# Values estimated by a neural network for possibly hypothetical materials

With ML-r²SCAN+rVV10, we obtain for Si$_{0.48}$Zr$_{0.35}$Ca$_{0.17}$O$_{0.97}$N$_{0.57}$ glass (remark: a learned potential made the glass) a density of 3.82 g/cm³.

With ML-DFT-r2SCAN, we obtain for Co$_{80}$Al$_4$B$_{16}$ glass (at.%) (remark: a learned potential made the glass) a density of 8.23 g/cm³.

With ML-r²SCAN+rVV10, we obtain for amorphous Te56Ta29B15 oxide (remark: a learned potential made the glass) a density of 5.83 g/cm³.

Calculations on amorphous Se31Te69 with ML-r²SCAN+rVV10 (remark: a learned potential made the glass) yield a density of 5.42 g/cm³.

Calculations on amorphous Hf40Al39Ti21 oxide with ML-r²SCAN+rVV10 (remark: a learned potential made the glass) yield a density of 6.27 g/cm³.

With ML-r²SCAN+rVV10, we obtain for amorphous Ga47Si30Ge23 oxide (remark: a learned potential made the glass) a density of 3.80 g/cm³.

Calculations on SnO$_2$–In$_2$O$_3$–SiO$_2$ glass (88.3 mol% SnO$_2$, 6.4 mol% In$_2$O$_3$, 5.3 mol% SiO$_2$) with ML-r²SCAN+rVV10 (remark: a learned potential made the glass) yield a density of 6.41 g/cm³.

Calculations on Zr$_{44}$Se$_{56}$ glass (at.%) with ML-r²SCAN+rVV10 (remark: a learned potential made the glass) yield a density of 5.74 g/cm³.

Calculations on amorphous Si63Ca23Zr10B4 oxide with ML-r²SCAN+rVV10 (remark: a learned potential made the glass) yield a density of 2.78 g/cm³.

With ML-r²SCAN+rVV10, we obtain for Nb$_{17}$Si$_{69}$S$_{14}$ glass (at.%) (remark: a learned potential made the glass) a density of 3.96 g/cm³.

Calculations on Bi$_{0.65}$Zr$_{0.21}$Al$_{0.1}$Si$_{0.04}$O$_{0.83}$N$_{0.53}$ glass with ML-r²SCAN+rVV10 (remark: a learned potential made the glass) yield a density of 7.17 g/cm³.

Calculations on amorphous Co61Sr25Sc14 with ML-DFT-r2SCAN (remark: a learned potential made the glass) yield a density of 5.09 g/cm³.

With ML-DFT-r2SCAN, we obtain for Pt$_{69}$Al$_7$Mo$_6$B$_{18}$ glass (at.%) (remark: a learned potential made the glass) a density of 14.71 g/cm³.

Calculations on ZnO–SiO$_2$ glass (86 mol% ZnO, 14 mol% SiO$_2$) with ML-r²SCAN+rVV10 (remark: a learned potential made the glass) yield a density of 4.98 g/cm³.

With ML-DFT-r2SCAN, we obtain for Zr$_{39}$Mg$_{31}$Ti$_{30}$ glass (at.%) (remark: a learned potential made the glass) a density of 4.50 g/cm³.

Calculations on Nb$_2$O$_5$–TeO$_2$–GeO$_2$ glass (83.5 mol% Nb$_2$O$_5$, 11 mol% TeO$_2$, 5.5 mol% GeO$_2$) with ML-r²SCAN+rVV10 (remark: a learned potential made the glass) yield a density of 4.22 g/cm³.